Estimates, from a fitted model

# ML-estimated band gap [eV]; ML-estimated tensile modulus [GPa]; ML-estimated characteristic Debye temperature [K]
Ti3La2MgO10, 3.41 202 524
Na5GaSe4, 2.80 29.5 220
KP0.98O0.02 (P4/mmm), 1.40 25.3 244
Na1.2Li0.8O, 4.60 96 611
Ba0.75Ca0.25Zn2Sb2, 0.09 52 218
Bi2Se1.68Te1.32, 0.25 49.3 173
Eu2Te5BiGa, 0.67 43.2 158
Ga2HfRb2S6, 2.84 42.6 218
Cd2AgBr5 (I4/mcm), 3.30 25.8 144
Cl0.2F0.8, 4.88 13.9 179
LaSr2InSe5, 2.35 59 219
Tb2B(AsO4)3, 5.21 128 436
KSnAs0.05Sb0.95, 0.52 33.1 187
Y2K2Sb2Se9, 1.44 34.7 185
Bi1.9In0.1Te2Se, 0.33 47.8 162
Rb3PS4, 3.62 17.2 169
Ta1.68Nb0.32S3 (P21/m), 0.33 156 317
AgBiPbSe2.4Te0.6, 0.23 47.6 160
Mo0.3W0.7S1.44Se0.56, 1.87 99 271
Ho3Sc2Ga2.75Al0.25O12, 5.23 208 505
Ba0.45La0.001SnO3.549, 3.31 89 327
MoDyH2BrO4, 2.67 63 283
TlO, 1.43 48.3 164
Cu1.85Zn0.66Cd0.396Mn0.044SnS4.1, 1.45 70 284